ML-HSE06 hybrid DFT gives the (20-1) surface of Y4N2Te2S [C2/m] (from the bulk band edges) an ionization potential (IP) of 4.97 eV. ML-r²SCAN+rVV10 with HSE06 band edges gives a CoSi₂(110) contact to single-layer α-In₂Se₃ (tetrahedral In down) (remark: this method failed a lab check) an Ec − EF at the interface of 0.42 eV. ML-r2SCAN meta-GGA predicts that the Ga impurity in Cu at T = 650 K has a grain boundary segregation free energy of -0.23 eV. ML-r²SCAN with HSE06 band edges gives aluminum incorporated on the hafnium sublattice in triclinic HfZr₃O₈ [P1, No. 1] (remark: further charges may be stable) an acceptor level (−/0) above Ev of 1.09 eV. ML-r²SCAN+rVV10 gives monoclinic K₆Ca₃BeNb₃CdSe₁₄ [C2, No. 5] (at 300 K) an isotopically pure lattice thermal conductivity of 0.63 W/mK. ML-r²SCAN+rVV10 predicts that non-crystalline NbTiSiOx (Nb:Ti:Si = 37:35:28) (remark: a learned potential made the glass) has a per-atom formation energy of -3.01 eV/atom. ML-r²SCAN+rVV10 predicts that non-crystalline Sb–Te–S (24 at.% Sb, 38 at.% Te and 38 at.% S) (remark: a learned potential made the glass) has a mass per unit volume of 4.82 g/cm^3. ML-r2SCAN meta-GGA predicts that a neutral platinum vacancy in monoclinic Zr₂In₁₀NiPt [C2/m, No. 12] (Pt-rich) has a ΔEf of 2.00 eV. ML-r2SCAN meta-GGA predicts that tetragonal Y₃InN₄ [I4/mmm, No. 139] has a B0 of 168 GPa. ML-HSE06 hybrid DFT gives CrHfGa2 [P63/mmc] a predicted band gap of 0.00 eV. ML-r²SCAN+rVV10 with HSE06 band edges gives P4/nmm WO₃(001) with a Fm-3m LiF(100) overlayer a hole barrier from LiF into WO₃ of -0.59 eV. ML-r²SCAN+rVV10 predicts that non-crystalline ZnInAlSnOx (Zn:In:Al:Sn = 33:26:24:17) (remark: a learned potential made the glass) has a per-atom formation energy of -2.06 eV/atom.